Si2O3Cl2 [P-1, No. 2] / ML-r²SCAN / vibrational Helmholtz free energy at 298 K 47 meV per atom
BaZnBO3F [P-6, No. 174] / ML-r²SCAN / vibrational Helmholtz free energy at 298 K 41 meV per atom
Rh2MgO4 [Fd-3m, No. 227] / ML-r²SCAN+U / vibrational Helmholtz free energy at 298 K 56 meV per atom
Mo2NaIO6 [R3m, No. 160] / ML-r²SCAN / vibrational Helmholtz free energy at 298 K 26 meV per atom
Ga2InGe [Fm-3m, No. 225] / ML-r²SCAN / vibrational Helmholtz free energy at 298 K -71 meV per atom
GaOsW2 [P4/nmm, No. 129] / ML-r²SCAN / vibrational Helmholtz free energy at 298 K -22 meV per atom
CrSe3H3 [P2_12_12_1, No. 19] / ML-r²SCAN / vibrational Helmholtz free energy at 298 K 80 meV per atom
Ca4C3S [P1] / ML-r²SCAN+rVV10 / vibrational Helmholtz free energy at 298 K 27 meV per atom
BaMgS2O8 [P-3, No. 147] / ML-r²SCAN / vibrational Helmholtz free energy at 298 K 64 meV per atom
SmCrSeO6 [P3m1] / ML-r²SCAN+U / vibrational Helmholtz free energy at 298 K 53 meV per atom
MnSrB2O5 [P4/nmm, No. 129] / ML-r²SCAN+U / vibrational Helmholtz free energy at 298 K 70 meV per atom
Cs2CdF4 [Pnma] / ML-r²SCAN+rVV10 / vibrational Helmholtz free energy at 298 K -44 meV per atom
Pd3Ti [P6_3/mmc, No. 194] / ML-r²SCAN / vibrational Helmholtz free energy at 298 K -24 meV per atom
Y8Sb4Te3SeS2 [P2_1/m, No. 11] / ML-r²SCAN / vibrational Helmholtz free energy at 298 K -39 meV per atom
SnCaBa2Te4 [P2/m, No. 10] / ML-r²SCAN+rVV10 / vibrational Helmholtz free energy at 298 K -71 meV per atom
MoSeO [P63mc] / ML-r²SCAN+rVV10 / vibrational Helmholtz free energy at 298 K 25 meV per atom